Predictions of a model fitted to DFT for possibly hypothetical materials.

At the ML-r2SCAN+D3 level, amorphous germanium-silicon-tellurium-selenium (29 at.% Ge, 25 at.% Si, 19 at.% Te and 27 at.% Se) (remark: a learned potential made the glass) shows a ΔEf of -0.05 eV/atom.